Machine-learning estimates, not calculations

| crystal | method | remark | result |
|---|---|---|---|
| Ibam Ti6Ge5(010) on P4/mmm MnPd(110) | ML-r2SCAN+rVV10 | - | separation work 3.06 J/m^2 |
| Pnma Fe3C(010) on P63/mmc Zn(0001) | ML-r2SCAN+rVV10 | - | separation work 3.28 J/m^2 |
| Fm3̄m Pb(100)/F4̄3m CdS(110) junction | ML-r2SCAN+rVV10 | this method failed a lab check: work of separation | separation work 0.49 J/m^2 |
| P6̄m2 TaN(101̄1)/P4₂/mnm MoO₂(100) junction | ML-r2SCAN+rVV10 | - | separation work 3.36 J/m^2 |
| C2/m Sb2AsS2(20-1) on R-3 CaSnF6(01-12) | ML-r2SCAN+rVV10 | - | separation work 0.26 J/m^2 |
| Im3̄m K(111)/R3̄m Sb(0001) junction | ML-r2SCAN+rVV10 | - | separation work 0.72 J/m^2 |
| I4/mcm Pt₃Ge(112)/P6₃mc ZnO(112̄0) junction | ML-r2SCAN+rVV10 | this method failed a lab check: work of separation | separation work 1.63 J/m^2 |
| Pb(001) on ZrSi2(001) (C49 structure) | ML-r2SCAN+rVV10 | this method has passed no lab check, and failed one on pairs that react | ideal work of separation (W_sep) 1.17 J/m^2 |